| Crystal | Space group | Case | Theory | Remark | Result |
|---|---|---|---|---|---|
| Zr3Au on amorphous HfO2 | - | - | ML-r2SCAN meta-GGA | a learned potential made the glass | rigid work of separation 3.33 J/m2 |
| Li8N2Te | No. 109 | Te vacancy | ML-DD-RSH-CAM | further charges may be stable | (0/+1) thermodynamic transition level above the valence band edge 1.98 eV |
| CaHCl(001)/La2TiO5(100) stack | - | - | ML-r2SCAN+rVV10 with HSE06 band edges | - | valence band offset (CaHCl relative to La2TiO5) 0.06 eV |
| ordered Cs7.5Li0.5AgAsP2 | No. 2 | - | ML-r2SCAN+rVV10 | - | bulk elastic modulus 14.5 GPa |
| ordered CdGaSn0.75Ge0.25Sb3 | No. 5 | - | ML-r2SCAN+rVV10 | - | bulk elastic modulus 48.4 GPa |
| F24Mo3NiSr5 | No. 15 | - | ML-HSE06 hybrid DFT | - | predicted band gap 2.37 eV |
| ZrRhSb | F-43m | Ge on Sb's site | ML-HSE06 hybrid DFT | further charges may be stable | (−1/0) thermodynamic transition level above the valence band edge 0.01 eV |
| amorphous (SiO2)0.788(Sc2O3)0.103(Y2O3)0.067(Al2O3)0.042 | - | - | ML-r2SCAN meta-GGA | a learned potential made the glass | predicted electronic gap counting tail states 4.50 eV |